Source of all values: a machine-learned model estimating the named method's output, not calculations or measurements. Some random noise has been added.

Within the ML-predicted HSE06 approximation, the pair binding energy (positive means attraction) for neutral pair from neutral constituents for the (Al_i + Hf_Ga) complex in GaN (gallium nitride) takes the value about 0.22 eV.
As for interstitial C next to interstitial Fe in 2H-MoS2 (P63/mmc), the binding energy of the complex (neutral defects, energy cost of separating the pair) with ML-predicted HSE06 comes out at 1.96 eV.
Q: What is the ML-predicted HSE06 binding energy of the complex (energy released on pairing) for neutral defects for As on O's site next to C on Zr's site in monoclinic ZrO2 (P21/c)? A: about 1.4 eV.
Going by ML-predicted HSE06, the interstitial trapping energy for an interstitial Mo atom attached to a vacancy whose nearest neighbours include one Be in silicon-I (remark: all defects neutral) should be about 3.05 eV.
Question: For a pair made of interstitial Fe and interstitial Zn (Feᵢ–Znᵢ) in c-BN, what is the binding energy (positive if they attract) (between neutral defects) in ML-predicted HSE06? Answer: 1.68 eV.
Method: ML-predicted HSE06; property: binding energy (positive if they attract) (between neutral defects); structure: P on Si's site next to interstitial B in zinc-blende SiGe (F-43m, an ordered alloy); value: 1.43 eV.
